Machine-learning estimates for known or invented materials:

Calculations on the P_Zn + Zn_P antisite pair in P3Zn3N (space group Fd-3m) (charge: 0) with ML-DFT-r2SCAN yield an energy to exchange two nearby atoms of 2.01 eV.
Calculations on SrSeO2 (space group R-3m) with ML-DFT-HSE06 yield an electronic permittivity of 3.15.
With ML-DFT-PBEsol, we obtain for Ir6NbZr2Ca3 (space group Pm) a shear modulus of 57 GPa.
With ML-r2SCAN+rVV10 with HSE06 band edges, we obtain for P63mc MgTe(11-20) on P-1 HfZrO4(101) [baddeleyite (-101)] a valence offset (film less substrate) of 2.53 eV.
Calculations on the (010) surface of Rb3LiAs2O7 (space group C2221) (from the bulk band edges) with ML-DFT-HSE06 yield an ionization potential of 5.97 eV.
Calculations on the orthorhombic Cu2SnTe3(010)/cubic PbS(111) contact with ML-r2SCAN+rVV10 with HSE06 band edges (remark: this method failed a lab check) yield an electron barrier of 0.45 eV.
With ML-DFT-r2SCAN, we obtain for amorphous Si55Al31Hf14 oxide (remark: a learned potential made the glass) a static dielectric constant of 6.20.
With ML-DFT-r2SCAN, we obtain for ZnCu3Y2 (space group Cm) a bulk modulus of 84 GPa.
With ML-r2SCAN with HSE06's shift, we obtain for amorphous Ge0.4Te0.29Se0.16Sb0.15 (remark: a learned potential made the glass; this method failed a lab check) a predicted Tauc gap of 0.45 eV.
With ML-r2SCAN+rVV10, we obtain for amorphous Zn0.36Si0.27In0.23W0.14O1.66 (remark: a learned potential made the glass) a density of 5.24 g/cm³.
With ML-DFT-r2SCAN, we obtain for Mg3Sr5AtH15 (space group P-3m1) an electronic permittivity by r2SCAN of 4.18.
Calculations on a sodium-on-hafnium antisite in HfNa2Te3 (space group C2/c) with ML-r2SCAN+rVV10 with HSE06 band edges (remark: further charges may be stable) yield a transition level above valence band (+1/0) of 0.05 eV.
With ML-r2SCAN+rVV10, we obtain for cubic Co2MnSi(110)/cubic InP(110) (remark: this method failed a lab check) a work of separation of 2.21 J/m².
Calculations on Ru2NbPt (space group Fm-3m) with ML-DFT-r2SCAN yield a predicted band gap of 0.00 eV.
Calculations on the hexagonal TiB2(0001)/rhombohedral SrCeN2(10-14) contact with ML-r2SCAN+rVV10 with HSE06 band edges (remark: this method failed a lab check) yield an electron barrier of 0.44 eV.
Calculations on a-LaYO3 on a GaN substrate with ML-r2SCAN with hybrid band edges (remark: a learned potential made the glass; this method failed a lab check) yield an electron barrier of 1.59 eV.
Calculations on a Ca5Au3/Si(001) Schottky junction with ML-r2SCAN with HSE06 band edges (remark: this method failed a lab check) yield an electron barrier of 0.22 eV.
Calculations on the (0001) surface of Ga2In2Sc2Sb3 (space group P-3) with ML-r2SCAN+rVV10 yield a work function of 4.28 eV.
Calculations on Bi5Ba8As (space group I-4) with ML-DFT-HSE06 yield a predicted band gap of 0.00 eV.
Calculations on Dy2SiO4Se (space group Pbcm) with ML-HSE06, on the structure from r2SCAN+rVV10 yield an electronic permittivity in HSE06 of 4.59.
With ML-r2SCAN+rVV10, we obtain for the Td-MoTe2/ML ZrS3 contact a unrelaxed work of separation of 0.29 J/m².
Calculations on MgLi2 (space group C2/m) with ML-r2SCAN+rVV10 yield a shear modulus of 9.3 GPa.
With ML-r2SCAN+rVV10, we obtain for Fm-3m VN(100) on P-43m Cu3TaS4(100) (remark: this method failed a lab check) a work of separation of 0.97 J/m².
Calculations on Sr2LiNTe (space group P4/mmm) with ML-DFT-HSE06 yield a predicted band gap of 1.18 eV.